According to ML-DFT-r2SCAN, orthorhombic LaNi5Si2 (Immm, orthorhombic) has a volume-specific absorption cross-section σ_abs/V of a small sphere in H₂O (400–700 nm) of 20.2 μm²/μm³.